Properties predicted by machine learning for possibly hypothetical materials

ML-r²SCAN run on SrLi3PuF9 (I-4m2, No. 119) finished: distance to the next valence band of its spin = 0.02 eV
ML-r2SCAN+U run on NiCoTeO6 (P42nm, No. 102) finished: distance to the next valence band of its spin = 0.01 eV